Machine-learning estimates, not calculations

orthorhombic Sb2S3(101)/rhombohedral NaYS2(10-14)
functional: surrogate r2SCAN+rVV10
work of separation: 0.5 J m-2

hexagonal NbB2(10-11)/cubic BaF2(110)
functional: surrogate r2SCAN+rVV10
remark: this method failed a lab check: work of separation
work of separation: 0.9 J m-2